According to ML-r²SCAN, Sr5Ga4Pd4Pb (I4/mcm) has a predicted bandgap energy of 0.0 eV.
At the ML-r²SCAN level, orthorhombic YMo₂Si₄ (Immm) shows an elastic shear modulus of 99 GPa.
At the ML-r²SCAN level, orthorhombic RhVP (Pnma) shows a bulk elastic modulus of 197 GPa.
According to ML-r2SCAN+rVV10, Ba3AcY2Al3O12 (P21/m) has a mh* of 5 m_0.
At the ML-r²SCAN level, a crystalline MoAlC₂/amorphous Al₂O₃ stack (remark: a learned potential made the glass; this method failed a lab check) shows a Φm,eff of 3.8 eV.
According to ML-r²SCAN, rhombohedral TiHfBa₂Te₆ (R3) has an electron band mass of 1.0 m_0.
At the ML-DD-r2SCANH with spin-orbit coupling level, rhombohedral indium(II) sulfide (InS) (R3̄m) shows a predicted bandgap energy of 1.9 eV.
At the ML-HSE level, monoclinic Mo₃ThRb₂O₁₂ (C2/c) shows a predicted bandgap energy of 5.1 eV.
At the ML-r²SCAN level, tetragonal AlTi₃N (I4/mmm) shows an intraband plasma frequency of 2.5 eV.
According to ML-r2SCAN+rVV10, amorphous Si46Al54 (remark: a learned potential made the glass) has a mass density of 3.4 g cm⁻³.
According to ML-r2SCAN+rVV10 with HSE06 band edges, interstitial H in CsAg5Te3 (P42/mnm) (remark: further charges may be stable) has a trap level Et − Ev (1+/0) of 0.5 eV.
At the ML-r2SCAN on a learned potential's paths level, migration of the Sr interstitial in tetragonal Sc₂Sr₃O₅S (P4/mmm) (ion charge: 2, path: the easiest) shows a migration energy barrier of 0.4 eV.
At the ML-r2SCAN+rVV10 level, amorphous Si20Ga8Se72 (remark: a learned potential made the glass) shows an E-modulus of 14 GPa.
According to ML-r2SCAN+rVV10, triclinic Zn₂ZrGeSeO₄ (P1̄) has an electron band mass of 0.7 m_0.
At the ML-r²SCAN level, orthorhombic Ga₂Zn₃Ni₈ (Cmmm) shows an intraband plasma frequency of 4.1 eV.
At the ML-r2SCAN+rVV10 with HSE06 band edges level, the Pb(100)/ML MoTe₂ junction (remark: this method failed a lab check) shows an electron Schottky barrier of 0.5 eV.